Estimated by a model fitted to DFT

ceria (CeO2), nearest-neighbour pair of substitutional Y on the Ce site and the Ti-on-Ce substitution
functional: surrogate HSE06
neutral-state association energy: 0.53 eV

hexagonal La2O3, 1NN complex of one C atom in place of a host La atom with the Na_La substitutional defect
functional: estimated HSE06
binding energy of the +2 complex: 0.85 eV

rhombohedral perovskite LaAlO3, fluorine replacing an oxygen atom paired with an extra, interstitial iron atom
functional: surrogate HSE06
energy lowering upon pairing, F_O(+1) + Fe_i(+2) → F_O–Fe_i(+3): -0.18 eV

hexagonal GaN, Ga interstitial paired with W at a site normally held by Ga at nearest-neighbour distance
functional: estimated HSE06
defect-pair binding energy for W_Ga(0) + Ga_i(+1) + e⁻ → W_Ga–Ga_i(0): 2.19 eV

alpha-quartz SiO2 (space group P3221), C_O-Zn_Si complex
functional: estimated HSE06
E_B (neutral): 5.28 eV

rutile SnO2 (space group P42/mnm), nearest-neighbour pair of Mo occupying one Sn site and the S_O substitutional defect
functional: estimated HSE06
binding energy (attraction positive) for Mo_Sn(0) + S_O(0) → Mo_Sn–S_O(0): 0.31 eV

3C-SiC (space group F-43m), 1NN complex of the P-on-Si substitution with S substituting for C
functional: ML-predicted HSE06
pair binding energy at total charge +3: -1.47 eV

Hf0.5Zr0.5O2 in hafnia's polar orthorhombic form, with Hf and Zr in alternate (001) planes, one K atom in an interstitial position and substitutional B on the Zr site side by side
functional: estimated HSE06
binding energy evaluated at the conduction band's bottom: 1.2 eV

rutile GeO2, Ba atom occupying a Ge site next to a P_Ge substitution
functional: ML-predicted HSE06
binding energy associated with Ba_Ge(+1) + P_Ge(+1) → Ba_Ge–P_Ge(+2): 0.74 eV

α-Al2O3, substitutional Li on the Al sublattice beside a Hf atom occupying an Al site
functional: ML-predicted HSE06
binding energy of the neutral pair: 6.54 eV

zinc-blende SiGe (space group F-43m), nearest-neighbour pair of substitutional Sr on the Ge site and interstitial C, an ordered alloy
functional: ML-estimated HSE06
complex binding energy for total charge -2: 0.87 eV

aluminium nitride, complex formed by the vanadium interstitial and Ta substituting for Al
functional: ML-estimated hybrid DFT (HSE06)
pair binding energy (isolated defects minus complex) for Fermi level at the conduction band minimum: 1.78 eV

zinc-blende GaP, interstitial Ga atom directly beside the Y-on-Ga substitution
functional: estimated HSE06
energy released by the reaction Y_Ga(0) + Ga_i(-1) → Y_Ga–Ga_i(-1): 0.34 eV

diamond-cubic Ge (space group Fd-3m), first-neighbour pair formed by one Y atom in place of a host Ge atom and the Ge vacancy
functional: surrogate HSE06
pair binding energy (Y_Ge(-1) + v_Ge(-2) → Y_Ge–v_Ge(-3)): 1.56 eV

β-Ga2O3 (space group C2/m), nearest-neighbour configuration of the Ga monovacancy and Ta at a site normally held by Ga
functional: ML-estimated HSE06
binding energy of the complex formed via Ta_Ga(+2) + v_Ga(-1) → Ta_Ga–v_Ga(+1): 1.4 eV

MgO (space group Fm-3m), P on O's site next to S on O's site
functional: ML-predicted HSE06
binding energy in the neutral charge state: 0.45 eV

bixbyite In2O3, Ta on In's site next to Zr on In's site
functional: ML-predicted HSE06
binding energy of the +3 complex: -0.57 eV

diamond cubic Si (space group Fd-3m), 1NN complex of one Pt atom in place of a host Si atom with a single Fe interstitial
functional: ML-estimated HSE06
binding energy for Pt_Si(-1) + Fe_i(0) → Pt_Si–Fe_i(-1): 0.91 eV

baddeleyite-type HfO2, complex of lanthanum in place of one hafnium atom and a nitrogen interstitial
functional: surrogate HSE06
binding energy (attraction positive) for La_Hf(-1) + N_i(+3) → La_Hf–N_i(+2): 1.22 eV

baddeleyite (ZrO2), nearest-neighbor pair of In replacing a Zr atom and Ca replacing a Zr atom
functional: estimated HSE06
binding energy, neutral complex from neutral partners: 0.82 eV

anatase TiO2 (space group I41/amd), P on the O sublattice paired with one Sr atom in place of a host Ti atom at nearest-neighbour distance
functional: surrogate HSE06
binding energy (positive if they attract) (P_O(+5) + Sr_Ti(-2) → P_O–Sr_Ti(+3)): 1.37 eV

zinc-blende ZnSe (space group F-43m), Be_Zn-Li_Zn complex
functional: ML-HSE06
binding energy for E_F pinned at the valence band's top: 0.04 eV

zircon, ZrSiO4, Ga_Zr-Sb_Zr pair
functional: ML-estimated HSE06
binding energy with pair and constituents neutral: 4.25 eV

bixbyite Y2O3, nearest-neighbour configuration of substitutional Ti on the Y site and P on the Y sublattice
functional: ML-estimated HSE06
complex binding energy, P_Y(+2) + Ti_Y(0) → P_Y–Ti_Y(+2): 0.66 eV

cubic GaAs, single As interstitial next to Be substituting for Ga
functional: ML-predicted HSE06
pair binding energy (Be_Ga(-1) + As_i(+1) → Be_Ga–As_i(0)): 0.9 eV

2H-MoS2 (space group P63/mmc), B on Mo's site next to a vacancy of S
functional: ML-estimated HSE06
neutral-state association energy: 1.46 eV

tetragonal SrTiO3, interstitial Fe next to interstitial H
functional: ML-predicted HSE06
fixed-charge binding energy for Fe_i(+2) + H_i(+1) → Fe_i–H_i(+3): 0.06 eV

diamond (C), magnesium substituting for carbon paired with an extra, interstitial fluorine atom
functional: ML-HSE06
complex binding energy, Mg_C(+1) + F_i(-1) + h⁺ → Mg_C–F_i(+1): 3.48 eV

alpha-BeO, Li_Be-Zr_Be complex
functional: surrogate HSE06
pair binding energy (Li_Be(-1) + Zr_Be(+2) → Li_Be–Zr_Be(+1)): 1.34 eV

cuprite Cu2O, C on O's site next to F on O's site
functional: surrogate HSE06
complex binding energy with E_F at the valence band's top: 0.1 eV

bulk hexagonal BN, complex of a W_B substitution and an extra, interstitial Be atom
functional: estimated HSE06
energy gain upon W_B(+1) + Be_i(0) → W_B–Be_i(+1): 2.39 eV

wurtzite ZnO, complex of Al on the Zn sublattice and Y on the Zn sublattice at nearest-neighbour separation
functional: estimated HSE06
energy lowering upon pairing, Al_Zn(+1) + Y_Zn(+1) → Al_Zn–Y_Zn(+2): -0.42 eV